-- ML-estimated lattice parameter a of tetragonal barium terbium silicide (BaTb2Si2) [I4/mmm, tetragonal] is 3.79 ångströms
-- ML-estimated lattice parameter a of Ru2AlZn20 [Fd-3m] is 10.6 ångströms
-- ML-estimated lattice parameter a of rhombohedral zirconium silicide (ZrSi3) [R-3m, rhombohedral] is 4.35 ångströms